Calculated results with some random noise added

HfZrO4 (Pc), W on Hf's site next to a vacancy of Zr, an ordered alloy; approximate HSE06 (remark: v_Zr can rearrange into a lower defect; a level of W_Hf–v_Zr may be missing); binding energy (positive if they attract) (W_Hf(+1) + v_Zr(-4) → W_Hf–v_Zr(-3)) 1.28 eV
beta-Si3N4, B_Si-Si_N complex; approximate HSE06 (remark: B_Si–Si_N(0) can rearrange into a lower defect; B_Si–Si_N can rearrange into a lower defect); binding energy (positive if they attract) (between neutral defects) 4.42 eV